Surrogate-model predictions

## PrB₆ (111) on top of YAg (111)
ML-estimated r2SCAN+rVV10 results
ideal work of separation (W_sep): 2.1 J m-2

## Sc(0001) on Ta2Si(101) (CuAl2 structure)
ML-estimated r2SCAN+rVV10 results
remark: this method has passed no lab check, and failed one on pairs that react
separation work: 3.48 J m-2

## PdGa (100) on top of Ag (111)
ML-estimated r2SCAN+rVV10 results
ideal work of separation (W_sep): 2.03 J m-2

## FeCo (110) on top of ZnCN₂ (110)
ML-estimated r2SCAN+rVV10 results
remark: this method failed a lab check: work of separation
ideal work of separation (W_sep): 1.21 J m-2

## NaCl (110) on top of Ge (110)
ML-estimated r2SCAN+rVV10 results
ideal work of separation (W_sep): 0.58 J m-2

## Ca (100) on top of RuO₂ (110)
ML-estimated r2SCAN+rVV10 results
ideal work of separation (W_sep): 3.6 J m-2

## Ir (100) on top of LaYO₃ (100)
ML-estimated r2SCAN+rVV10 results
remark: this method failed a lab check: work of separation
ideal work of separation (W_sep): 2.02 J m-2

## I4/mmm Pt2Si(100) on P-1 Nb2Se9(001)
ML-estimated r2SCAN+rVV10 results
remark: this method failed a lab check: work of separation
ideal work of separation (W_sep): 1.04 J m-2

## YPd₃ (100) on top of BAs (100)
ML-estimated r2SCAN+rVV10 results
remark: this method failed a lab check: work of separation
ideal work of separation (W_sep): 2.87 J m-2

## NbP (001) on top of Sr (101̄1)
ML-estimated r2SCAN+rVV10 results
ideal work of separation (W_sep): 1.89 J m-2

## Ti₂GaN (101̄0) on top of TaC (100)
ML-estimated r2SCAN+rVV10 results
ideal work of separation (W_sep): 1.46 J m-2

## film of Zr (0001) on ReB₂ (112̄0)
ML-estimated r2SCAN+rVV10 results
remark: this method has passed no lab check, and failed one on pairs that react
separation work: 5.28 J m-2

## I-4 Cu2ZnSnSe4(100) on P4/nmm PbClF(001)
ML-estimated r2SCAN+rVV10 results
ideal work of separation (W_sep): 0.29 J m-2

## Sb (011̄5) on top of AlNbO₄ (001)
ML-estimated r2SCAN+rVV10 results
remark: this method failed a lab check: work of separation
ideal work of separation (W_sep): 0.22 J m-2

## HoMg (110) on top of BaZrO₃ (110)
ML-estimated r2SCAN+rVV10 results
remark: this method failed a lab check: work of separation
ideal work of separation (W_sep): 1.71 J m-2

## Ru₂Si (001) on top of Au₂O₃ (010)
ML-estimated r2SCAN+rVV10 results
remark: this method failed a lab check: work of separation
ideal work of separation (W_sep): 3.65 J m-2

## Hf₅Ge₃ (0001) on top of Yb (111)
ML-estimated r2SCAN+rVV10 results
ideal work of separation (W_sep): 2.19 J m-2

## Au (100) on top of PtAs₂ (110)
ML-estimated r2SCAN+rVV10 results
remark: this method failed a lab check: work of separation
ideal work of separation (W_sep): 1.97 J m-2

## P6/mmm YB2(11-20) on R-3 MgTiO3(01-12)
ML-estimated r2SCAN+rVV10 results
remark: this method failed a lab check: work of separation
ideal work of separation (W_sep): 1.62 J m-2

## film of Be (0001) on rutile-structured GeO₂ (110)
ML-estimated r2SCAN+rVV10 results
remark: this method failed a lab check: a work of adhesion's change between two substrates
separation work: 1.19 J m-2

## Nb₅B₆ (010) on top of Li₃Sb (100)
ML-estimated r2SCAN+rVV10 results
remark: this method failed a lab check: work of separation
ideal work of separation (W_sep): 1.86 J m-2

## NbIr₃ (111) on top of AlInN₂ (010) [wurtzite (10-10)]
ML-estimated r2SCAN+rVV10 results
remark: this method failed a lab check: work of separation
ideal work of separation (W_sep): 2.8 J m-2

## CrI₃ (0001) on top of Ge (111)
ML-estimated r2SCAN+rVV10 results
ideal work of separation (W_sep): 0.41 J m-2

## CuAl (112̄) on top of MgAg (100)
ML-estimated r2SCAN+rVV10 results
ideal work of separation (W_sep): 2.2 J m-2